ML-r²SCAN with hybrid band edges predicts that the a-Zr0.6Hf0.4O1.22N0.52/ML MoSe2 interface (remark: a learned potential made the glass; this method failed a lab check) has a conduction band offset (CBO, Zr0.6Hf0.4O1.22N0.52 relative to MoSe2) of 1.23 eV.
ML-r²SCAN with hybrid band edges predicts that the a-SmN/GaN interface (remark: a learned potential made the glass; this method failed a lab check; 4f levels left out) has a conduction band offset (CBO, SmN relative to GaN) of 0.03 eV.
ML-r²SCAN with hybrid band edges predicts that the a-Ti0.8Ge0.2O2/GaN interface (remark: a learned potential made the glass; this method failed a lab check) has a conduction band offset (CBO, Ti0.8Ge0.2O2 relative to GaN) of 0.91 eV.
ML-r²SCAN with hybrid band edges predicts that the a-La0.7P0.3O1.8/ML WSe2 interface (remark: a learned potential made the glass; this method failed a lab check) has a conduction band offset (CBO, La0.7P0.3O1.8 relative to WSe2) of 3.09 eV.
ML-r²SCAN with hybrid band edges gives the a-Ho0.7Ta0.3O1.8/GaN interface (remark: a learned potential made the glass; this method failed a lab check; 4f levels left out) a conduction band offset (CBO, Ho0.7Ta0.3O1.8 relative to GaN) of 1.63 eV.
ML-r²SCAN with hybrid band edges predicts that the a-Er2Hf2O7/ML MoSe2 interface (remark: a learned potential made the glass; this method failed a lab check; 4f levels left out) has a conduction band offset (CBO, Er2Hf2O7 relative to MoSe2) of 2.61 eV.
ML-r²SCAN with hybrid band edges gives the a-Al0.6B0.4O1.5/SiGe3 interface (remark: a learned potential made the glass; this method failed a lab check) a conduction band offset (CBO, Al0.6B0.4O1.5 relative to SiGe3) of 3.18 eV.
ML-r²SCAN with hybrid band edges gives the a-Hf0.6Ta0.4O1.34N0.57/GaN interface (remark: a learned potential made the glass; this method failed a lab check) a conduction band offset (CBO, Hf0.6Ta0.4O1.34N0.57 relative to GaN) of 0.77 eV.
ML-r²SCAN with hybrid band edges predicts that the a-Y0.8Zr0.2O1.6/GaSb interface (remark: a learned potential made the glass; this method failed a lab check) has a conduction band offset (CBO, Y0.8Zr0.2O1.6 relative to GaSb) of 2.11 eV.
ML-r²SCAN with hybrid band edges predicts that the a-Zr0.7Hf0.3O1.71N0.19/4H-SiC interface (remark: a learned potential made the glass; this method failed a lab check) has a conduction band offset (CBO, Zr0.7Hf0.3O1.71N0.19 relative to 4H-SiC) of 0.18 eV.
ML-r²SCAN with hybrid band edges predicts that the a-Hf0.8Ge0.2O2/SiGe interface (remark: a learned potential made the glass; this method failed a lab check) has a conduction band offset (CBO, Hf0.8Ge0.2O2 relative to SiGe) of 1.90 eV.
ML-r²SCAN with hybrid band edges predicts that the a-Y2O3/4H-SiC interface (remark: a learned potential made the glass; this method failed a lab check) has a conduction band offset (CBO, Y2O3 relative to 4H-SiC) of -0.21 eV.
ML-r²SCAN with hybrid band edges predicts that amorphous Pr1O1.09N0.27 on Si (remark: a learned potential made the glass; this method failed a lab check; 4f levels left out) has a conduction band offset (CBO, Pr1O1.09N0.27 relative to Si) of 0.95 eV.
ML-r²SCAN with hybrid band edges gives the a-AlSmO3/Ge interface (remark: a learned potential made the glass; this method failed a lab check; 4f levels left out) a conduction band offset (CBO, AlSmO3 relative to Ge) of 2.80 eV.
ML-r²SCAN with hybrid band edges gives amorphous B2Si2O7 on monolayer MoSe2 (remark: a learned potential made the glass; this method failed a lab check) a conduction band offset (CBO, B2Si2O7 relative to MoSe2) of 3.07 eV.
ML-r²SCAN with hybrid band edges gives amorphous Si0.7Ga0.3O1.13N0.48 on GaAs (remark: a learned potential made the glass; this method failed a lab check) a conduction band offset (CBO, Si0.7Ga0.3O1.13N0.48 relative to GaAs) of 2.12 eV.
ML-r²SCAN with hybrid band edges predicts that the a-Zr0.7Sr0.3O1.7/ML WS2 interface (remark: a learned potential made the glass; this method failed a lab check) has a conduction band offset (CBO, Zr0.7Sr0.3O1.7 relative to WS2) of 2.71 eV.
ML-r²SCAN with hybrid band edges gives the a-Si0.9Y0.1O1.95/ML MoTe2 interface (remark: a learned potential made the glass; this method failed a lab check) a conduction band offset (CBO, Si0.9Y0.1O1.95 relative to MoTe2) of 2.30 eV.
ML-r²SCAN with hybrid band edges gives the a-Ho0.8Ga0.2O1.5/GaN interface (remark: a learned potential made the glass; this method failed a lab check; 4f levels left out) a conduction band offset (CBO, Ho0.8Ga0.2O1.5 relative to GaN) of 1.19 eV.
ML-r²SCAN with hybrid band edges gives amorphous Si0.8B0.2O1.9 on SiGe3 (remark: a learned potential made the glass; this method failed a lab check) a conduction band offset (CBO, Si0.8B0.2O1.9 relative to SiGe3) of 4.12 eV.
ML-r²SCAN with hybrid band edges predicts that the a-Si0.6Be0.4O1.6/Si interface (remark: a learned potential made the glass; this method failed a lab check) has a conduction band offset (CBO, Si0.6Be0.4O1.6 relative to Si) of 2.87 eV.
ML-r²SCAN with hybrid band edges predicts that the a-La0.7Ti0.3O1.65/GaN interface (remark: a learned potential made the glass; this method failed a lab check) has a conduction band offset (CBO, La0.7Ti0.3O1.65 relative to GaN) of 1.73 eV.
ML-r²SCAN with hybrid band edges predicts that the a-Sm2O3/SiGe interface (remark: a learned potential made the glass; this method failed a lab check; 4f levels left out) has a conduction band offset (CBO, Sm2O3 relative to SiGe) of 1.77 eV.
ML-r²SCAN with hybrid band edges predicts that amorphous Ho0.8B0.2O1.5 on GaN (remark: a learned potential made the glass; this method failed a lab check; 4f levels left out) has a conduction band offset (CBO, Ho0.8B0.2O1.5 relative to GaN) of 1.84 eV.
ML-r²SCAN with hybrid band edges gives amorphous Si0.9Ca0.1O1.9 on GaP (remark: a learned potential made the glass; this method failed a lab check) a conduction band offset (CBO, Si0.9Ca0.1O1.9 relative to GaP) of 3.06 eV.
ML-r²SCAN with hybrid band edges predicts that the a-La0.9Hf0.1O0.94N0.4/GaN interface (remark: a learned potential made the glass; this method failed a lab check) has a conduction band offset (CBO, La0.9Hf0.1O0.94N0.4 relative to GaN) of 0.73 eV.
ML-r²SCAN with hybrid band edges gives the a-Hf0.8Y0.2O1.9/ML WSe2 interface (remark: a learned potential made the glass; this method failed a lab check) a conduction band offset (CBO, Hf0.8Y0.2O1.9 relative to WSe2) of 1.81 eV.
ML-r²SCAN with hybrid band edges predicts that the a-B2O3/4H-SiC interface (remark: a learned potential made the glass; this method failed a lab check) has a conduction band offset (CBO, B2O3 relative to 4H-SiC) of 3.68 eV.
ML-r²SCAN with hybrid band edges predicts that the a-Sr0.7Al0.3O1.15/Si interface (remark: a learned potential made the glass; this method failed a lab check) has a conduction band offset (CBO, Sr0.7Al0.3O1.15 relative to Si) of 1.38 eV.
ML-r²SCAN with hybrid band edges gives the a-Al0.9Sr0.1O1.45/GaN interface (remark: a learned potential made the glass; this method failed a lab check) a conduction band offset (CBO, Al0.9Sr0.1O1.45 relative to GaN) of 2.51 eV.
ML-r²SCAN with hybrid band edges gives the a-Pr0.6Ge0.4O1.7/4H-SiC interface (remark: a learned potential made the glass; this method failed a lab check; 4f levels left out) a conduction band offset (CBO, Pr0.6Ge0.4O1.7 relative to 4H-SiC) of 0.37 eV.
ML-r²SCAN with hybrid band edges gives the a-Zn0.7Zr0.3O1.11N0.12/ML MoTe2 interface (remark: a learned potential made the glass; this method failed a lab check) a conduction band offset (CBO, Zn0.7Zr0.3O1.11N0.12 relative to MoTe2) of 0.99 eV.